Estimates, from a fitted model

Re: ML-estimated shear modulus of Zr1.55Ni2Ge1.45
It's 100 gigapascals. Re: ML-estimated shear modulus of NaMg3NiO8
It's 53 gigapascals. Re: ML-estimated shear modulus of SrLu2Al2O7
It's 110 gigapascals.